{"compound": "KGd₂CuS₄ (0 2 1)", "space_group": "Cmcm", "system": "from the bulk band edges", "method": "ML-DFT-HSE06", "ionization energy [eV]": 5.23}
{"compound": "ZnNiFe₄O₈ (0001)", "space_group": "P3̄1m", "system": "from the bulk band edges", "method": "ML-r2SCAN+U", "ionization energy [eV]": 5.30}
{"compound": "KGdW₂O₈ (1 1 0)", "space_group": "C2/c", "system": "from the bulk band edges", "method": "ML-DFT-r2SCAN", "ionization energy [eV]": 6.96}
{"compound": "Rb₂VCl₄F₂ (2 0 1̄)", "space_group": "C2/m", "system": "from the bulk band edges", "method": "ML-r2SCAN+U+rVV10", "ionization energy [eV]": 6.67}
{"compound": "Ga2SiS", "space_group": "I-42d", "system": "(001) surface, from the bulk band edges", "method": "ML-DFT-r2SCAN", "ionization energy [eV]": 5.16}
{"compound": "Ba2InVO6", "space_group": "P4mm", "system": "(101) surface, from the bulk band edges", "method": "ML-DFT-HSE06", "ionization energy [eV]": 5.74}
{"compound": "Cs3Rb2Cd2SnPb2", "space_group": "Pm", "system": "(101) surface, from the bulk band edges", "method": "ML-DFT-r2SCAN", "ionization energy [eV]": 2.12}
{"compound": "MnSe₂O₅ (0 0 1)", "space_group": "Pbcn", "system": "from the bulk band edges", "method": "ML-DFT-HSE06", "ionization energy [eV]": 5.98}
{"compound": "GaAs", "space_group": "F-43m", "system": "(100) surface, from the bulk band edges", "method": "ML-DFT-r2SCAN", "ionization energy [eV]": 4.82}
{"compound": "BaMgAg₂Te₂Pd₂Se₃ (1 1 1̄)", "space_group": "P2₁", "system": "from the bulk band edges", "method": "ML-DFT-HSE06", "ionization energy [eV]": 5.25}
{"compound": "PbLa₁₀S₁₆ (1 1 0)", "space_group": "P4̄", "system": "from the bulk band edges", "method": "ML-DFT-HSE06", "ionization energy [eV]": 5.20}
{"compound": "GeAs (0 1 0)", "space_group": "Cmc2₁", "system": "from the bulk band edges", "method": "ML-DFT-HSE06", "ionization energy [eV]": 5.18}